ML-r2SCAN+rVV10 gives As16S31 (space group P1) a predicted VBM–CBM gap of 1.64 eV.